Surrogate-model predictions

Compound  Theory  Remark  Work of separation [J/m2]
Al3Sc (111)/AlN (11−20) (wurtzite type) interface  surrogate r2SCAN+rVV10  this method failed its lab check  2.06